Neural-network predictions (not simulated directly)

## La3AlO6 [Cmc21]
ML-HSE06 results
predicted bandgap: 5.86 eV

## CrNbTe6 [P-1]
ML-r2SCAN+rVV10 results
shear modulus of elasticity: 19.5 GPa

## Rb2ZnZrSeS3 [Cm]
ML-r²SCAN results
electronic contribution to the dielectric constant from r2SCAN: 5.42

## HfPd on amorphous SiO2
ML-r²SCAN results
remark: a learned potential made the glass; this method failed a lab check
effective workfunction Φ_eff: 3.97 eV